Estimates, from a fitted model

# ML-estimated enthalpy of formation [eV/atom]; ML-estimated volume per atom V₀ [Å^3]
ThTiSb2O7 | -2.64, 14.49
cesium uranium oxide CsUO3 | -3.16, 17.26
Rb8ZrU2W2O18 | -2.71, 18.06
Ag2PoF4 | -1.42, 16.17
U(AsO4)F | -2.63, 15.56
NpIn2 intermetallic | -0.32, 25.3
uranium silicide U5Si3 | -0.38, 20.7
ThV3 | 0.00, 18.09
Th3BiN5 | -1.42, 16.86
UH4Cl2O4 | -1.72, 14.30
Cs2ThVCr4O16 | -2.29, 17.48
Cs2S4U | -1.60, 32.7
Rb3Ac2Cs6Lu3Cl24 | -2.54, 34.5
Sr2GdPaO6 | -3.64, 15.76
Rb4Th2SbOF13 | -3.44, 17.93
Cu2Np intermetallic (#227) | -0.08, 16.99
U0.91Ti2.09O6 (C2/m) | -3.42, 12.31
Sr3U2As4O19 | -2.51, 14.91
plutonium tin oxide PuSn2O6 | -2.50, 12.74
U2GeH4O10 | -2.24, 12.77
ThNiLa intermetallic | -0.27, 26.4
ThTiW4Se6S6 | -0.96, 21.0
Th3InBr3I12 | -1.34, 41.1
cesium sodium plutonium bromide Cs2NaPuBr6 | -2.05, 37.2